Properties predicted by machine learning:

Crystal  Space group  System  Method  Remark  Result
Ti3Sn7O20  Cmmm  F_{O}, defect formation energy minimized over growth conditions  ML-r2SCAN with HSE06 band edges  further charges may be stable  formation energy ΔE_f with the Fermi level at the center of the bandgap -0.7 eV
garnet-type Ca3Zn3Te2O12  -  H_{i}, defect formation energy minimized over growth conditions  ML-r2SCAN with HSE06 band edges  further charges may be stable  formation energy ΔE_f with the Fermi level at the center of the bandgap 0.3 eV
OsTe2  Pnnm  N on Te's site, in the growth that favours it most  ML-r2SCAN with HSE06 band edges  further charges may be stable  formation energy ΔE_f with the Fermi level at the center of the bandgap 5.1 eV
SnS2  P63mc  Al on Sn's site, in the growth that favours it most  ML-r2SCAN+rVV10 with HSE06 band edges  further charges may be stable  formation energy ΔE_f with the Fermi level at the center of the bandgap 0.9 eV
hafnium disulphide  P-3m1  Al_{Hf}, defect formation energy minimized over growth conditions  ML-r2SCAN+rVV10 with HSE06 band edges  further charges may be stable  formation energy ΔE_f with the Fermi level at the center of the bandgap 0.8 eV
germanium(IV) sulfide  P42/nmc  Cl_{S}, defect formation energy minimized over growth conditions  ML-r2SCAN+rVV10 with HSE06 band edges  further charges may be stable  formation energy ΔE_f with the Fermi level at the center of the bandgap 1.0 eV
CaZn7S8  P3m1  Ag_{Zn}  an ML model of the study of a defect (r2SCAN, against HSE06's band edges, with one trapped carrier's self-interaction removed)  further charges may be stable  formation energy of the defect with the Fermi level at mid-gap, under growth conditions that favour it 0.1 eV
Cu3PSe2S2  Pmn21  Co_{Cu}  an ML model of the study of a defect (r2SCAN, against HSE06's band edges)  further charges may be stable  formation energy of the defect with the Fermi level at mid-gap, under growth conditions that favour it 1.0 eV
Zn2Cu9Te2P6Au9O24  P-1  Fe_{i}  an ML model of the study of a defect (r2SCAN, against HSE06's band edges)  further charges may be stable  formation energy of the defect with the Fermi level at mid-gap, under growth conditions that favour it 3.1 eV
Ca5ZnO6  C2/m  H_{i}  an ML model of the study of a defect (r2SCAN, against HSE06's band edges, with one trapped carrier's self-interaction removed)  further charges may be stable  formation energy of the defect with the Fermi level at mid-gap, under growth conditions that favour it 0.8 eV
AgAlS2  I-42d  interstitial Ag, in the growth that favours it most  ML-r2SCAN with HSE06 band edges  further charges may be stable  formation energy ΔE_f with the Fermi level at the center of the bandgap 1.5 eV
BaCaZn2O2Se2  P3m1  interstitial H, in the growth that favours it most  ML-r2SCAN with HSE06 band edges  further charges may be stable  formation energy ΔE_f with the Fermi level at the center of the bandgap 0.8 eV
Li2Ga2TiGeO8  R3  H_{i}  an ML model of the study of a defect (r2SCAN, against HSE06's band edges)  further charges may be stable  formation energy of the defect with the Fermi level at mid-gap, under growth conditions that favour it 0.3 eV
Mg4CdS5  I-4m2  Cu_{Mg}, defect formation energy minimized over growth conditions  ML-r2SCAN with HSE06 band edges  further charges may be stable  formation energy ΔE_f with the Fermi level at the center of the bandgap 0.5 eV
BaNiP2O7  P-1  Fe on Ni's site, in the growth that favours it most  ML-r2SCAN with HSE06 band edges  further charges may be stable  formation energy ΔE_f with the Fermi level at the center of the bandgap 0.6 eV
diarsenic trisulfide  P21/c  O_{As}, defect formation energy minimized over growth conditions  ML-r2SCAN+rVV10 with HSE06 band edges  further charges may be stable  formation energy ΔE_f with the Fermi level at the center of the bandgap 1.6 eV
HgIn4P4S  I-4  Zn_{In}  an ML model of the study of a defect (r2SCAN, against HSE06's band edges)  further charges may be stable  formation energy of the defect with the Fermi level at mid-gap, under growth conditions that favour it 0.9 eV
CsHgSiTe3  C2/m  Sb on Te's site, in the growth that favours it most  ML-r2SCAN+rVV10 with HSE06 band edges  further charges may be stable  formation energy ΔE_f with the Fermi level at the center of the bandgap 1.0 eV
SiP2O7  P63/m  Br on O's site, in the growth that favours it most  ML-r2SCAN with HSE06 band edges  further charges may be stable  formation energy ΔE_f with the Fermi level at the center of the bandgap 3.0 eV
AlGa2AsSb2  I-4m2  Be on Al's site, in the growth that favours it most  ML-r2SCAN with HSE06 band edges  further charges may be stable  formation energy ΔE_f with the Fermi level at the center of the bandgap 0.0 eV
monoclinic Ga2InAs3  Cc  Tm-for-Ga substitution  an ML model of the study of a defect (r2SCAN+rVV10, against HSE06's band edges)  further charges may be stable  formation energy of the defect with the Fermi level at mid-gap, under growth conditions that favour it 1.9 eV
barium orthosilicate  Pnma  Ni_{Si}, defect formation energy minimized over growth conditions  ML-r2SCAN with HSE06 band edges  further charges may be stable  formation energy ΔE_f with the Fermi level at the center of the bandgap -0.2 eV
strontium perrhenate  P-3m1  O_{i}, defect formation energy minimized over growth conditions  ML-r2SCAN with HSE06 band edges  further charges may be stable  formation energy ΔE_f with the Fermi level at the center of the bandgap 2.4 eV
CuInSiS4  I-4  Mg_{In}, defect formation energy minimized over growth conditions  ML-r2SCAN with HSE06 band edges  further charges may be stable  formation energy ΔE_f with the Fermi level at the center of the bandgap 0.2 eV
germanium diselenide  I-42d  Cu_{Se}, defect formation energy minimized over growth conditions  ML-r2SCAN+rVV10 with HSE06 band edges  further charges may be stable  formation energy ΔE_f with the Fermi level at the center of the bandgap 1.4 eV
Zn3BeSe4  P-43m  Li_{Zn}  an ML model of the study of a defect (r2SCAN, against HSE06's band edges)  further charges may be stable  formation energy of the defect with the Fermi level at mid-gap, under growth conditions that favour it -0.3 eV
Cu2CdSnTeSe3  Cm  Ga_{Sn}, defect formation energy minimized over growth conditions  ML-r2SCAN+rVV10 with HSE06 band edges  further charges may be stable  formation energy ΔE_f with the Fermi level at the center of the bandgap 0.4 eV
TlVP4Pb6O20  Pbcn  interstitial Tl, in the growth that favours it most  ML-r2SCAN with HSE06 band edges  further charges may be stable  formation energy ΔE_f with the Fermi level at the center of the bandgap 1.3 eV
arsenopyrite (iron sulfarsenide)  -  P_{S}, defect formation energy minimized over growth conditions  ML-r2SCAN with HSE06 band edges  further charges may be stable  formation energy ΔE_f with the Fermi level at the center of the bandgap 0.4 eV
LiAgZrSe3  P21/m  H_{i}, defect formation energy minimized over growth conditions  ML-r2SCAN+rVV10 with HSE06 band edges  further charges may be stable  formation energy ΔE_f with the Fermi level at the center of the bandgap 1.5 eV
BaCr10S16  P-1  V_{Ba}, defect formation energy minimized over growth conditions  ML-r2SCAN+rVV10 with HSE06 band edges  further charges may be stable  formation energy ΔE_f with the Fermi level at the center of the bandgap 0.9 eV
MgHgSi2P4  I-4  Mn_{Si}, defect formation energy minimized over growth conditions  ML-r2SCAN with HSE06 band edges  further charges may be stable  formation energy ΔE_f with the Fermi level at the center of the bandgap 1.4 eV